{"compound": "melt-quenched amorphous Hf29.8Si7.9O36.1N26.2", "method": "ML-r2SCAN+rVV10", "remark": "a learned potential made the glass", "density [g/cm³]": 8.64}
{"compound": "melt-quenched amorphous zinc aluminum silicon oxide (Zn0.39Al0.38Si0.23O1.42)", "method": "ML-r2SCAN+rVV10", "remark": "a learned potential made the glass", "density [g/cm³]": 3.67}
{"compound": "amorphous Zr34Te32Al22W12 oxide", "method": "ML-r2SCAN+rVV10", "remark": "a learned potential made the glass", "density [g/cm³]": 5.13}
{"compound": "melt-quenched amorphous Se-Sb-As (26 at.% Sb and 11 at.% As, balance Se)", "method": "ML-r2SCAN+rVV10", "remark": "a learned potential made the glass", "density [g/cm³]": 4.98}
{"compound": "amorphous Si52P3As45", "method": "ML-r2SCAN+rVV10", "remark": "a learned potential made the glass", "density [g/cm³]": 3.73}
{"compound": "melt-quenched amorphous P-Zr-Fe (22 at.% Zr and 3 at.% Fe, balance P)", "method": "ML-r2SCAN", "remark": "a learned potential made the glass", "density [g/cm³]": 4.42}
{"compound": "melt-quenched amorphous zirconium tantalum oxide (Zr0.55Ta0.45O2.225)", "method": "ML-r2SCAN+rVV10", "remark": "a learned potential made the glass", "density [g/cm³]": 6.71}
{"compound": "a-Fe-B-Cu (22 at.% B and 11 at.% Cu, balance Fe)", "method": "ML-r2SCAN", "remark": "a learned potential made the glass", "density [g/cm³]": 7.44}
{"compound": "melt-quenched amorphous Si28.5Ba12.2O39.8N19.6", "method": "ML-r2SCAN+rVV10", "remark": "a learned potential made the glass", "density [g/cm³]": 3.73}
{"compound": "amorphous Fe76B18Ta6", "method": "ML-r2SCAN", "remark": "a learned potential made the glass", "density [g/cm³]": 8.32}
{"compound": "melt-quenched amorphous potassium titanium aluminum oxide (K0.37Ti0.35Al0.28O1.305)", "method": "ML-r2SCAN+rVV10", "remark": "a learned potential made the glass", "density [g/cm³]": 2.86}
{"compound": "melt-quenched amorphous Te-Sb-Ge (6 at.% Sb and 5 at.% Ge, balance Te)", "method": "ML-r2SCAN+rVV10", "remark": "a learned potential made the glass", "density [g/cm³]": 5.73}
{"compound": "amorphous Bi63B37 oxide", "method": "ML-r2SCAN+rVV10", "remark": "a learned potential made the glass", "density [g/cm³]": 7.16}
{"compound": "melt-quenched amorphous niobium titanium zirconium oxide (Nb0.49Ti0.4Zr0.11O2.245)", "method": "ML-r2SCAN+rVV10", "remark": "a learned potential made the glass", "density [g/cm³]": 4.39}
{"compound": "melt-quenched amorphous zirconium silicon phosphorus oxide (Zr0.42Si0.31P0.27O2.135)", "method": "ML-r2SCAN+rVV10", "remark": "a learned potential made the glass", "density [g/cm³]": 3.48}
{"compound": "melt-quenched amorphous Y-Sr-O (cation ratio Y:Sr = 85:15)", "method": "ML-r2SCAN+rVV10", "remark": "a learned potential made the glass", "density [g/cm³]": 4.94}